Estimates for ideal, clean interfaces

| formula | functional | work of separation W_sep [J m⁻²] |
|---|---|---|
| PtTe₂(0001) (P3̄m1) on top of Co₂MnSi(111) (Fm3̄m) | ML-predicted r²SCAN+rVV10 | 2.6 |
| TiTc(110) (Pm3̄m) on top of LaZn(110) (Pm3̄m) | ML-predicted r²SCAN+rVV10 | 3 |
| HfO₂(110) (Pca2₁) on top of BaGeF₆(011̄2) (R3̄m) | ML-predicted r²SCAN+rVV10 | 1.7 |
| TiSi₂(001) (Fddd) on top of Nb₃Te(111) (Pm3̄n) | ML-predicted r²SCAN+rVV10 | 3.7 |